Surrogate-model predictions for materials that may not exist (not simulated directly)

| Compound | Space group | Case | Theory | Remark | Result |
|---|---|---|---|---|---|
| tetragonal silver aluminum selenide (101)/orthorhombic palladium disulfide (001) interface | - | - | ML-r²SCAN+rVV10 | this method failed a lab check | work of separation per unit area 0.33 J m⁻² |
| monoclinic CsNi2Ag3Sn2Se2S6 | Cm, monoclinic | substitutional chlorine impurity at the selenium site, at the defect's most favorable μ limit | ML-r²SCAN+rVV10 with HSE06 band edges | further charges may be stable | E_form (EF at midgap) 0.87 eV |
| tetragonal Y8Al25ZnIr3Rh4 | I4/mmm, tetragonal | (001) slab | an ML model of the study of adsorption in HSE06+D4 (starting from r²SCAN's structures) | - | E_ads(F) from HSE06+D4 -2.42 eV |
| amorphous Si55Ga25In14Sn6 oxide | - | - | ML-r2SCAN | a learned potential made the glass | static relative permittivity 6.96 |
| a-SiO2/(Ta,Y)Ox/a-HfO2 (Ta:Y = 75:25 in the interlayer) | - | - | ML-r2SCAN | a learned potential made the glass; this method failed a lab check; the HfO2 is largely crystalline | Vt shift -0.167 V |
| loellingite iron diarsenide (101)/cubic lead titanate (110) interface | - | - | ML-r²SCAN+rVV10 | this method failed a lab check | work of separation per unit area 1.17 J m⁻² |
| Rh3CuGa2 | P-3m1 | - | ML-r2SCAN | - | G-modulus 88 GPa |
| amorphous Sb59S41 | - | - | ML-r²SCAN+rVV10 | a learned potential made the glass | E 24.5 GPa |